formula; space group; case; theory; remark; result
BeCdS2; P-4m2; (114) surface plane, from the bulk band edges; ML-r2SCAN meta-GGA; -; ionization potential 6.2 eV
melt-quenched amorphous GaSiAsSe (atomic ratio Ga:Si:As:Se = 11:6:12:71); -; -; ML-r²SCAN+D3; a learned potential made the glass; formation energy -0.2 eV/atom
Pd3Ga2Al8; Cmmm; -; ML-r2SCAN meta-GGA; -; predicted band gap 0.0 eV
Cs2BaCaH6; Fm-3m; -; ML-r2SCAN meta-GGA; -; electronic permittivity by r2SCAN 3.2
SrPtTe; P63/mmc; -; ML-r2SCAN meta-GGA; -; formation energy -1.2 eV/atom
MgSrO2; P4/mmm; paired Mg-on-Sr and Sr-on-Mg antisites, charge: 0; ML-r2SCAN meta-GGA; -; energy to exchange two nearby atoms 1.4 eV
melt-quenched amorphous BaAsTeSe (atomic ratio Ba:As:Te:Se = 33:41:20:6); -; -; ML-r²SCAN+rVV10; a learned potential made the glass; Young's modulus 27 GPa
La3Sc9P4Au2Se6; Cmcm; -; ML-rev-vdW-DF2; -; formation energy -1.6 eV/atom
Sr3MnON2; P4/mmm; temperature: 300 K; ML-r2SCAN meta-GGA; -; isotopically pure lattice thermal conductivity 5 W/(m K)
ML MoTe2/Ta(111); -; -; ML-r²SCAN+rVV10; -; unrelaxed work of separation 1.6 J/m²
Sr5P3H; P63/mcm; (10-10) surface, from the bulk band edges; ML-HSE06 hybrid DFT; -; ionization potential 4.2 eV
HfO2 with a Pd3Mo metal gate, with 7 O/nm² at the interface; -; -; ML-r2SCAN meta-GGA; "a learned potential made the glass; this method failed a lab check"; effective work function 5.7 eV
Ti2GeWN6; Fmmm; -; ML-r2SCAN meta-GGA; -; predicted band gap 0.0 eV
GaCrTeO6; P-31c; -; ML-r²SCAN+U; -; electron effective mass 0.4 m_e
Si1−xGex (x = 0.40625)/Ge heterojunction, coherently strained to (001)-oriented Si0.5Ge0.5; -; -; ML-HSE06 with spin–orbit coupling; this method failed a lab check; hole barrier from the first layer into the second -0.6 eV
WMoO6; P-1; -; ML-r²SCAN+U; -; static dielectric constant 61
Ga8SbAs7; F-43m; substitutional Mg on the Ga site, optimal growth conditions for forming the defect; ML-r²SCAN with HSE06 band edges; further charges may be stable; formation energy with Fermi level in mid gap 0.5 eV
ScNbSi3Ge; P4/mmm; -; ML-r2SCAN meta-GGA; -; bulk modulus 128 GPa
Ca2Pd4CuAs3; P-4m2; -; ML-r2SCAN meta-GGA; -; bulk modulus 105 GPa
amorphous Ag39Ga34La16Al11 oxide; -; -; ML-r2SCAN meta-GGA; a learned potential made the glass; static dielectric constant 15
LuNb14Ge; P4/mmm; -; ML-r2SCAN meta-GGA; -; formation energy 0.0 eV/atom
Ni3SnBi; Pnma; (001) surface; ML-RPBE; -; adsorption energy of S by RPBE -1.0 eV
amorphous Zr53La27Si20 oxide; -; -; ML-r²SCAN+rVV10; a learned potential made the glass; Young's modulus 104 GPa
amorphous Mg0.6Sc0.4O1.2 on 4H-SiC; -; -; ML-r²SCAN with hybrid band edges; "a learned potential made the glass; this method failed a lab check"; electron barrier 0.4 eV